Estimates from a network trained on simulations for real and hypothetical materials (not simulated directly).

Within an ML model of a learned potential, amorphous Sb14Si7S74Te5 is found to have a density of 2.89 g/cm³.

amorphous Ge32Se45Te23 was studied in an ML model of a learned potential, where its density equals 4.49 g/cm³.

Te83As17 glass was studied in an ML model of a learned potential, where its density equals 5.72 g/cm³.

Si0.6Mg0.36Ti0.04O0.89N0.5 glass was studied in an ML model of a learned potential, where its density equals 2.78 g/cm³.